VMn2Tl3F9 (#164); ML-r²SCAN+U; me* 0.48 m_0